ML-r²SCAN+rVV10 shifted to the HSE06 gap gives Cs8Rb4Ca3F18 (space group Cm) a birefringence Δn at long wavelengths of 0.0022.

ML-r²SCAN shifted to the HSE06 gap predicts that Bi3GaTa12O36 (space group Cm) has a birefringence Δn at long wavelengths of 0.05.

ML-r²SCAN+rVV10 shifted to the HSE06 gap predicts that LuMg3BPdO8 (space group Pbam) has a birefringence Δn at long wavelengths of 0.12.

ML-r²SCAN+rVV10 shifted to the HSE06 gap predicts that Na(XeF2)2(PF6) (space group I4/mcm) has a birefringence Δn at long wavelengths of 0.20.

ML-r²SCAN+rVV10 shifted to the HSE06 gap predicts that Hg2SiTe4 (space group I-4) has a birefringence Δn at long wavelengths of 0.05.

ML-r²SCAN shifted to the HSE06 gap gives Na2Ta4O11 (space group Cc) a birefringence Δn at long wavelengths of 0.05.

ML-r²SCAN shifted to the HSE06 gap gives Na3Nb3O6(BO3)2 (space group P31m) a birefringence Δn at long wavelengths of 0.05.

ML-r²SCAN+rVV10 shifted to the HSE06 gap gives SrSb2S4 (space group Cmcm) a birefringence Δn at long wavelengths of 0.5.

ML-r²SCAN shifted to the HSE06 gap gives CoF2 (space group Pbcn) a birefringence Δn at long wavelengths of 0.018.

ML-r²SCAN+rVV10 shifted to the HSE06 gap predicts that In2As2S6 (space group Pc) has a birefringence Δn at long wavelengths of 0.22.

ML-r²SCAN shifted to the HSE06 gap gives KCo3O2(AsO4)2 (space group C2/m) a birefringence Δn at long wavelengths of 0.15.

ML-r²SCAN shifted to the HSE06 gap with spin–orbit coupling gives BaAgBiF6 (space group P42nm) a birefringence Δn at long wavelengths of 0.03.

ML-r²SCAN shifted to the HSE06 gap predicts that RbAlSbH (space group P63mc) has a birefringence Δn at long wavelengths of 0.4.

ML-r²SCAN shifted to the HSE06 gap predicts that BaZr4(AsO4)6 (space group R-3) has a birefringence Δn at long wavelengths of 0.010.

ML-r²SCAN shifted to the HSE06 gap gives Sr3CaV2O9 (space group P-3m1) a birefringence Δn at long wavelengths of 0.019.

ML-r²SCAN shifted to the HSE06 gap predicts that Cs2KGa3F12 (space group P-1) has a birefringence Δn at long wavelengths of 0.008.

ML-r²SCAN+rVV10 shifted to the HSE06 gap predicts that TlBaScI6 (space group P-31c) has a birefringence Δn at long wavelengths of 0.021.

ML-r²SCAN+rVV10 shifted to the HSE06 gap gives C2H6Cd3Br6N2O2 (space group Pnnm) a birefringence Δn at long wavelengths of 0.05.

ML-r²SCAN+U shifted to the HSE06 gap predicts that CsRa2Cr2F11 (space group Pbca) has a birefringence Δn at long wavelengths of 0.005.

ML-r²SCAN+rVV10 shifted to the HSE06 gap gives C8H6CdCl2N4 (space group Cmcm) a birefringence Δn at long wavelengths of 0.3.

ML-r²SCAN+U shifted to the HSE06 gap gives MnCaF4 (space group P-1) a birefringence Δn at long wavelengths of 0.011.

ML-r²SCAN+U+rVV10 shifted to the HSE06 gap gives PbMgMnCl6 (space group P-31c) a birefringence Δn at long wavelengths of 0.011.

ML-r²SCAN+rVV10 shifted to the HSE06 gap predicts that Rb3Be3Tl2I2Cl9 (space group P-1) has a birefringence Δn at long wavelengths of 0.05.

ML-r²SCAN+U shifted to the HSE06 gap predicts that K2CuIr2F11 (space group P212121) has a birefringence Δn at long wavelengths of 0.18.

ML-r²SCAN+rVV10 shifted to the HSE06 gap predicts that Ag2InAlO4 (space group P-1) has a birefringence Δn at long wavelengths of 0.07.

ML-r²SCAN+U shifted to the HSE06 gap gives SrCu2Ge2O7 (space group P-42c) a birefringence Δn at long wavelengths of 0.07.

ML-r²SCAN shifted to the HSE06 gap predicts that KLa(NH2)4 (space group R3) has a birefringence Δn at long wavelengths of 0.021.

ML-r²SCAN+rVV10 shifted to the HSE06 gap gives ZnH2Cs4 (space group I-42m) a birefringence Δn at long wavelengths of 0.04.

ML-r²SCAN+rVV10 shifted to the HSE06 gap predicts that C2H5N4O3PMg (space group P21/c) has a birefringence Δn at long wavelengths of 0.17.

ML-r²SCAN shifted to the HSE06 gap predicts that SrMgP2O7 (space group Pnma) has a birefringence Δn at long wavelengths of 0.011.

ML-r²SCAN shifted to the HSE06 gap predicts that Ru4Ni(As2O7)4 (space group P1) has a birefringence Δn at long wavelengths of 0.11.

ML-r²SCAN shifted to the HSE06 gap predicts that Ra3Ti4Cd3O14 (space group P4/nnc) has a birefringence Δn at long wavelengths of 0.016.